Output of a DFT surrogate for real and hypothetical materials (not calculations)

ML-r2SCAN run on amorphous indium gallium aluminum niobium oxide (In0.88Ga0.05Al0.05Nb0.02O1.52) (remark: a learned potential made the glass) finished: static relative permittivity = 16.0
ML-r²SCAN, quasi-harmonic to first order run on InMo3N5 [Cmcm] finished: average linear CTE at 300 K (r2SCAN) = 6.0 ×10⁻⁶ K⁻¹
ML-r2SCAN run on Ga3Mn on an a-HfO2 substrate (remark: a learned potential made the glass; this method failed a lab check) finished: WF_eff = 3.83 eV
ML-r2SCAN run on Np2Ni2Pt4B [P4/mmm, no. 123] finished: predicted bandgap = 0.00 eV
ML-r2SCAN run on La9Zn2CdSb2P [Cmmm], (010) surface finished: work function Φ = 2.95 eV
ML-r²SCAN+U run on Ca2AgCuF8 [P-1], at 300 K finished: lattice thermal conductivity κl in the absence of isotopic disorder = 2.95 W m-1 K-1
ML-r2SCAN run on YC2 on an InP (001) substrate finished: interfacial energy per unit area (γ_int) = -0.38 J m⁻²
ML-r2SCAN run on ScP on AlGaSb2(001) finished: interfacial energy per unit area (γ_int) = 0.86 J m⁻²
ML-r2SCAN run on YbPt4Au [F-43m], (100) surface finished: work function Φ = 5.03 eV
ML-r2SCAN run on Pt [Fm-3m], dilute Ru solute finished: dissolution energy from the elemental solute = -0.08 eV
ML-r2SCAN run on Y2ZnGeO6 [P-1], (100) surface, from the bulk band edges finished: ionisation energy = 6.44 eV
ML-r2SCAN run on Y10Cr7P8Se10 [C2/m] finished: predicted bandgap = 0.00 eV
ML-r2SCAN run on SrB2Se6 (010) [Cmce, no. 64] finished: ionisation energy = 5.63 eV
ML-r²SCAN with hybrid band edges run on a-La0.7Hf0.3O1.7/4H-SiC (remark: a learned potential made the glass; this method failed a lab check) finished: conduction band offset of La0.7Hf0.3O1.7 with respect to 4H-SiC = 0.40 eV
ML-r²SCAN+rVV10 run on Ni(111) on Al-ended Ti2AlC(0001) (211 MAX structure) (remark: this method failed a lab check) finished: work of separation W_sep = 4.23 J m⁻²
ML-r2SCAN run on TiW2Sn6 (001) [C222, no. 21] finished: surface energy = 1.02 J m⁻²
ML-HSE06 run on CaAg4F6 [P1, no. 1] finished: predicted bandgap = 2.39 eV
ML-r²SCAN+rVV10 run on monolayer BiOI on NiSi2(111) finished: energy per unit area to separate the interface into unrelaxed slabs = 0.28 J m⁻²
an ML model of a dielectric-dependent hybrid + spin-orbit coupling run on PbHfxTi1−xO3 (x = 0.25)/PbTiO3 interface, pseudomorphic on KTaO3(001) (remark: this method failed a lab check) finished: valence band offset of PbHf0.25Ti0.75O3 with respect to PbTiO3 = -0.14 eV
an ML model of a dielectric-dependent hybrid + spin-orbit coupling run on Ba0.5Pb0.5Sn0.5Ti0.5O3/SrxPb1−xTiO3 (x = 0.5) interface, pseudomorphic on AgNbO3(001) (remark: this method failed a lab check) finished: valence band offset of Ba0.5Pb0.5Sn0.5Ti0.5O3 with respect to Sr0.5Pb0.5TiO3 = -0.60 eV
ML-r2SCAN run on Sc5ZrC6 [C2/m] finished: resistivity ρ at 300 K = 19.2 uOhm cm
ML-r²SCAN+rVV10 with HSE06 band edges run on monolayer ZrNCl on 1T-TaS2 (remark: this method failed a lab check) finished: electron injection barrier = 0.66 eV
ML-r²SCAN+rVV10 run on a-HfAlLaON (19.8 at.% Hf, 14.2 at.% Al, 9 at.% La, 21.6 at.% O and 35.3 at.% N) (remark: a learned potential made the glass) finished: Young's modulus (Y) = 135 GPa
an ML model of a dielectric-dependent hybrid + spin-orbit coupling run on BaxPb1−xTiO3 (x = 0.5)/PbTiO3 interface, pseudomorphic on KNbO3(001) (remark: this method failed a lab check) finished: valence band offset of Ba0.5Pb0.5TiO3 with respect to PbTiO3 = -0.27 eV